Surrogate-model predictions

{"formula": "SiC", "case": "In(i)(+1), 3C", "xc": "ML-estimated r2SCAN", "diffusion barrier [eV]": 1.73}
{"formula": "AlN", "case": "Cl_N–V_N pair with charge +1, wurtzite", "xc": "ML-estimated r2SCAN", "migration enthalpy [eV]": 5.08}
{"formula": "ZnS", "case": "Zn-site Ge with an adjacent Zn vacancy in charge state 0, zinc-blende", "xc": "estimated r2SCAN", "migration energy [eV]": 1.8}
{"formula": "CaF2", "sg": "Fm-3m", "case": "Pt migration by the interstitial mechanism, fluorite-type, charge +2", "xc": "ML-predicted r2SCAN", "long-range migration barrier [eV]": 2.12}